Output of a DFT surrogate for possibly hypothetical materials (not calculations).

Task: estimate the ML-r2SCAN+rVV10 result for the rhombohedral PrAlO3(11-20)/L-Mg2NF(001) interface (remark: this method failed a lab check).
Answer: work of separation 1.04 J/m2

Task: estimate the ML-r2SCAN result for Ga9Al3O17 in R3m.
Answer: shear modulus 79 GPa